Compound  Symmetry  Functional  E_form [eV per atom]
LaAuGa2  Cmcm  ML-DFT (r2SCAN)  -0.75